Estimates from a network trained on simulations for materials that may not exist (not calculations)

ML-r²SCAN+D3 gives amorphous Ga27Te14As4Se55 (remark: a learned potential made the glass) an E<sub>form</sub> of -0.35 eV/atom.

ML-r²SCAN+D3 gives amorphous S<sub>0.67</sub>Ge<sub>0.18</sub>As<sub>0.15</sub> (remark: a learned potential made the glass) an E<sub>form</sub> of -0.17 eV/atom.

ML-r²SCAN+D3 gives amorphous Se<sub>0.44</sub>Ge<sub>0.33</sub>Sb<sub>0.15</sub>S<sub>0.08</sub> (remark: a learned potential made the glass) an E<sub>form</sub> of -0.13 eV/atom.

ML-r2SCAN gives amorphous Si<sub>0.64</sub>Sc<sub>0.26</sub>Ti<sub>0.1</sub>O<sub>1.87</sub> (remark: a learned potential made the glass) an E<sub>form</sub> of -3.11 eV/atom.